Machine-learning estimates, not calculations

Calculations on Ag (110) deposited on Nb₂B₃ (010) with ML-estimated r2SCAN+rVV10 yield a work of separation (WoS) of 2.57 J m⁻².

Calculations on Pm-3m VRh3(111) on P42/mnm IrO2(101) with ML-estimated r2SCAN+rVV10 yield a work of separation (WoS) of 3.82 J m⁻².

With ML-estimated r2SCAN+rVV10, we obtain for PtCoO₂ (0001) deposited on AlAsO₄ (011̄2) (remark: this method failed a lab check: work of separation) a work of separation (WoS) of 2.98 J m⁻².

Calculations on R-3m MgB9N(0001) on P-4m2 Ga2AsP(100) [zincblende (110)] with ML-estimated r2SCAN+rVV10 yield a work of separation (WoS) of 1.56 J m⁻².

Calculations on Fm-3m Co2MnSi(110) on I4/mmm ZrAl3(001) with ML-estimated r2SCAN+rVV10 yield a work of separation (WoS) of 3.55 J m⁻².

With ML-estimated r2SCAN+rVV10, we obtain for Pnma LaBO3(011) on R-3m Bi2GeTe4(0001) a work of separation (WoS) of 0.3 J m⁻².

Calculations on TiAl₃ (101) deposited on LuPd (100) with ML-estimated r2SCAN+rVV10 yield a work of separation (WoS) of 3.39 J m⁻².

With ML-estimated r2SCAN+rVV10, we obtain for Pt (100) deposited on ferroelectric orthorhombic ZrO₂ (100) (remark: this method failed a lab check: work of separation) a work of separation (WoS) of 1.52 J m⁻².